Rough figures, taken from calculations and perturbed at random

We ran approximate HSE06 on mobile interstitial S with charge 0 in BN (P63/mmc) (hexagonal) and found that its rate-limiting migration barrier (within the (0 0 1) plane) is 0.33 eV.
When the O vacancy next to a vacancy on the Sn site in rutile SnO2 is calculated with approximate HSE06 (remark: v_O–v_Sn can rearrange into a lower defect; v_Sn(0) can rearrange into a lower defect; the host may rearrange around v_Sn(0); v_Sn can rearrange into a lower defect), the binding energy (positive if they attract) (between neutral defects) is 4.56 eV.
We ran approximate HSE06 on La occupying one Al site as a nearest neighbour of F at a site normally held by O in sapphire (Al2O3) (remark: some electrons of F_O–La_Al(-2) may be the host's own) and found that its transition level for -1/-2 relative to the VBM is 7.59 eV.
When a complex of an Al atom occupying a Si site and an extra, interstitial C atom in 4H-SiC (P63mc) is calculated with approximate HSE06, the binding energy for Al_Si(-1) + C_i(-1) → Al_Si–C_i(-2) is -0.1 eV.
When Cd on Ga's site next to P on N's site in α-GaN is calculated with approximate HSE06 (remark: Cd_Ga–P_N(+5) can rearrange into a lower defect; Cd_Ga–P_N(+5) may not be converged; Cd_Ga–P_N can rearrange into a lower defect), the binding energy (Fermi level at the valence band's top) is 2.96 eV.
We ran approximate HSE06 on a complex of substitutional As on the Ga sublattice and a Be atom occupying a Ga site in ZB GaAs and found that its binding energy (positive if they attract) (between neutral defects) is 1.64 eV.
We ran approximate r2SCAN on Pd atom at an interstitial site in charge state 0 in AlAs (zinc-blende) (remark: The lowest form's or the saddle's largest moves, in the smaller cell and then in HSE06, add up to over 0.8 Å, so HSE06's value is less sure) and found that its hopping barrier for long-range diffusion (in all three dimensions) is 0.31 eV.
When the S-on-O substitution paired with Fe occupying one Ga site at nearest-neighbour distance in β-Ga2O3 (C2/m) is calculated with approximate HSE06, the transition level above valence band (+2/0) is 1.42 eV.
When substitutional Al on the Si site directly beside N at a site normally held by O in hafnon, HfSiO4 is calculated with approximate HSE06, the ε(-1/-2) above the valence band maximum is 3.15 eV.
We ran approximate HSE06 on Si on Ga's site next to Te on P's site in zinc-blende GaP and found that its binding energy of the neutral pair is 0.67 eV.
When a complex of substitutional Hf on the Zr sublattice and a Ti atom occupying a Zr site in monoclinic ZrO2 is calculated with approximate HSE06, the binding energy associated with Hf_Zr(0) + Ti_Zr(-1) → Hf_Zr–Ti_Zr(-1) is -0.06 eV.
We ran approximate HSE06 on a vacancy of Mo next to a vacancy of S in 2H-MoS2 (P63/mmc) and found that its energy released by the reaction v_Mo(0) + v_S(0) → v_Mo–v_S(0) is 1.72 eV.
When Pd hopping via vacancies in Ni (Fm-3m) (fcc, on Ni's site, paired with a vacancy of Ni) is calculated with approximate r2SCAN, the migration energy (in all three dimensions) is 0.91 eV.
We ran approximate HSE06 on the Li_Zn substitutional defect in the first coordination shell of the Al-on-Zn substitution in wurtzite ZnO (remark: Li_Zn probably holds its hole too weakly here) and found that its reaction energy gain for Al_Zn(+1) + Li_Zn(-1) → Al_Zn–Li_Zn(0) is 0.67 eV.
We ran approximate r2SCAN on Cu interstitial with charge +1 in HfO2 (polar orthorhombic) and found that its long-range migration barrier (along [0 0 1]) is 1.02 eV.
When a vacancy on the Ga sublattice and W substituting for In on neighbouring sites in crystalline InGaZnO4, with Ga and Zn ordered in rows is calculated with approximate HSE06 (remark: W_In–v_Ga(0) can rearrange into a lower defect; W_In–v_Ga can rearrange into a lower defect; the host may rearrange around v_Ga(0); v_Ga can rearrange into a lower defect), the neutral complex dissociation energy is 5.66 eV.
When Ga hopping via vacancies in NiSi (Pnma) (orthorhombic, on Ni's site, paired with a vacancy of Ni) is calculated with approximate r2SCAN, the energy barrier for diffusion (excluding formation) (along [0 1 0]) is 1.98 eV.
We ran approximate HSE06 on chlorine substituting for oxygen in cubic Y2O3 (Ia-3) and found that its ε(0/-1) − E_V is 5.44 eV.
We ran approximate HSE06 on S on O's site next to interstitial H in α-quartz SiO2 (remark: the host may rearrange around S_O–H_i(+2)) and found that its energy released by the reaction S_O(+1) + H_i(+1) → S_O–H_i(+2) is -1.13 eV.
We ran approximate HSE06 on Ca replacing an Al atom paired with S in place of one N atom in 2H-AlN and found that its binding energy (positive if they attract) (Fermi level at mid-gap) is 0.41 eV.
When W occupying one Hf site and Y substituting for Hf on neighbouring sites in HfZrO4 (Pc) (an ordered alloy) is calculated with approximate HSE06, the binding energy (positive if they attract) (W_Hf(+2) + Y_Hf(-1) → W_Hf–Y_Hf(+1)) is -0.17 eV.
When the nearest-neighbour configuration of the V_C defect and a vacancy on the C sublattice in C (Fd-3m) is calculated with approximate HSE06, the Fermi-level-dependent binding energy at the valence band's top is 2.6 eV.
When a nearest-neighbor pair of substitutional S on the Si sublattice and a Ge atom occupying a Si site in silicon is calculated with approximate HSE06, the defect-pair binding energy for Ge_Si(0) + S_Si(0) → Ge_Si–S_Si(0) is -0.19 eV.
When a nearest-neighbor pair of a sodium atom occupying a cadmium site and gallium replacing a cadmium atom in zinc-blende CdTe is calculated with approximate HSE06, the binding energy (positive if they attract) (between neutral defects) is 1.5 eV.